Machine-learning estimates for materials that may not exist (not calculations):

Within ML-r2SCAN+rVV10, YNbPd2Se5 in P-42m is found to have an E_f of -0.9 eV atom⁻¹. Ba3PdO in C2/c was studied in ML-r2SCAN+rVV10, where its E_f equals -1.3 eV atom⁻¹. Within ML-DFT-r2SCAN, cubic AuMg₂Zn in I4̄3m, no. 217 is found to have an E_f of -0.3 eV atom⁻¹. Within ML-DFT-r2SCAN, monoclinic As₉Cu₂O₂₇Pb₆ in C2/m, no. 12 is found to have an E_f of -1.3 eV atom⁻¹. Within ML-r2SCANh, monoclinic AlDy₂O₆Sc in P2₁/c, no. 14 is found to have an E_f of -3.8 eV atom⁻¹. Y2NiTi3Al4 in P-4m2 was studied in ML-DFT-r2SCAN, where its E_f equals -0.4 eV atom⁻¹. Within ML-DFT-HSE06, orthorhombic Al₂BaCaGeTe₃ in Pmc2₁, no. 26 is found to have an E_f of -1.0 eV atom⁻¹. orthorhombic Al₁₆BaLi₄Sr₃ in Imm2, no. 44 was studied in ML-DFT-PBEsol, where its E_f equals -0.2 eV atom⁻¹. monoclinic Li₄S₄U in C2/m, no. 12 was studied in ML-DFT-r2SCAN, where its E_f equals -1.6 eV atom⁻¹. K6Te2Se in Immm was studied in ML-r2SCAN+rVV10, where its E_f equals -1.2 eV atom⁻¹. Within ML-PBE0, triclinic Ba₄Ca₂Ge₃N₈O₁₂Si₆ in P1̄, no. 2 is found to have an E_f of -2.1 eV atom⁻¹. Within ML-DFT-r2SCAN, BaMgTiTe4 in P1 is found to have an E_f of -1.2 eV atom⁻¹. monoclinic BiNa₂O₆Ta in P2₁/c, no. 14 was studied in ML-r2SCAN+rVV10, where its E_f equals -2.1 eV atom⁻¹. tetragonal O₄PbV in I4₁md, no. 109 was studied in ML-DFT-r2SCAN, where its E_f equals -1.8 eV atom⁻¹. SrCoV2O7 in P21/c was studied in ML-r2SCAN+U, where its E_f equals -2.5 eV atom⁻¹. cubic ZnZr₃ in Pm3̄n, no. 223 was studied in ML-DFT-r2SCAN, where its E_f equals -0.1 eV atom⁻¹. Within ML-DFT-r2SCAN, orthorhombic Cr₈NiO₉ in Pmmm, no. 47 is found to have an E_f of -1.8 eV atom⁻¹. Within ML-DFT-r2SCAN, tetragonal AgFe₂Ga₁₂Mg in P4/mmm, no. 123 is found to have an E_f of 0.0 eV atom⁻¹. tetragonal As₃Bi₂Sb₇Th₃ in P4/nmm, no. 129 was studied in ML-r2SCAN+rVV10, where its E_f equals -0.6 eV atom⁻¹. Within ML-DFT-r2SCAN, Cu3Au2Ga8 in Cmmm is found to have an E_f of -0.1 eV atom⁻¹. Within ML-DFT-r2SCAN, cubic BaMgTa₂ in Fm3̄m, no. 225 is found to have an E_f of 0.3 eV atom⁻¹. Within ML-DFT-r2SCAN, orthorhombic GaMoO₆Sb in P2₁2₁2₁, no. 19 is found to have an E_f of -1.9 eV atom⁻¹. Within ML-DFT-r2SCAN, Mg5Zn2 in C2/c is found to have an E_f of 0.0 eV atom⁻¹. Within ML-r2SCAN+rVV10, monoclinic Br₃Cl₁₀IIn₃Rb in C2/c, no. 15 is found to have an E_f of -1.2 eV atom⁻¹.